Machine-learning estimates, not calculations

1. ZrMo2O8 (20-1)/MgF2 (110): ML-predicted r2SCAN+rVV10 work of separation 1.12 J/m²
2. MgPd (110)/Ti2AlN (0001): ML-predicted r2SCAN+rVV10 work of separation 3.67 J/m²
3. NbC (100)/Pt6Si5 (001): ML-predicted r2SCAN+rVV10 work of separation 2.3 J/m²
4. Ta3B2 (110)/SrZnO2 (001): ML-predicted r2SCAN+rVV10 (remark: this method failed a lab check: work of separation) work of separation 2.75 J/m²
5. FeRh (100)/Tl2PtCl6 (100): ML-predicted r2SCAN+rVV10 (remark: this method failed a lab check: work of separation) work of separation 2.06 J/m²
6. YIr2 (100)/LaSb (100): ML-predicted r2SCAN+rVV10 work of separation 2.09 J/m²
7. KSmS2 (10-11)/As2Te3 (001): ML-predicted r2SCAN+rVV10 work of separation 0.35 J/m²
8. TaNi2 (112)/HgCdTe2 (001) [zincblende (100)]: ML-predicted r2SCAN+rVV10 (remark: this method failed a lab check: work of separation) work of separation 1.93 J/m²
9. Cu(111) on ZrC(110) (rock salt structure): ML-predicted r2SCAN+rVV10 (remark: this method has passed no lab check, and failed one on pairs that react) work of separation 3.37 J/m²
10. LaScO3 (001)/BiOI (001): ML-predicted r2SCAN+rVV10 work of separation 0.39 J/m²
11. I4/mmm WSi2(001) on Pnma YScO3(001): ML-predicted r2SCAN+rVV10 (remark: this method failed a lab check: work of separation) work of separation 2.22 J/m²
12. Fm-3m YH2(111) on Pm-3n Nb3Te(111): ML-predicted r2SCAN+rVV10 work of separation 2.1 J/m²
13. GaF3 (0001)/Ba3P2O8 (0001): ML-predicted r2SCAN+rVV10 work of separation 0.49 J/m²
14. YZn (100)/LiF (100): ML-predicted r2SCAN+rVV10 (remark: this method failed a lab check: work of separation) work of separation 0.43 J/m²
15. Hf2N2S (0001)/CsS (011): ML-predicted r2SCAN+rVV10 work of separation 0.33 J/m²
16. Cu2SiSe3 (010)/NaYS2 (10-14): ML-predicted r2SCAN+rVV10 work of separation 0.64 J/m²
17. Fm-3m K2SnCl6(110) on Pm-3m CsCl(110): ML-predicted r2SCAN+rVV10 work of separation 0.15 J/m²
18. I4/mmm Hf3Te2(001) on P-4m2 InGaAs2(001) [zincblende (100)]: ML-predicted r2SCAN+rVV10 (remark: this method failed a lab check: work of separation) work of separation 0.36 J/m²
19. Mo2GaC (0001)/HfSi2 (010): ML-predicted r2SCAN+rVV10 work of separation 5.22 J/m²
20. PtSi (100)/CuBSe2 (101): ML-predicted r2SCAN+rVV10 (remark: this method failed a lab check: work of separation) work of separation 1.58 J/m²
21. Nb5B6 (010)/AgGaS2 (101): ML-predicted r2SCAN+rVV10 (remark: this method failed a lab check: work of separation) work of separation 2.78 J/m²
22. BaNb7O9 (001)/MgMoN2 (10-12): ML-predicted r2SCAN+rVV10 (remark: this method failed a lab check: work of separation) work of separation 1.54 J/m²
23. P-6m2 ZrTe(10-11) on Cmcm CaAg(001): ML-predicted r2SCAN+rVV10 work of separation 1.51 J/m²
24. Tc (0001)/tetragonal BaTiO3 (100): ML-predicted r2SCAN+rVV10 (remark: this method failed a lab check: work of separation) work of separation 2.29 J/m²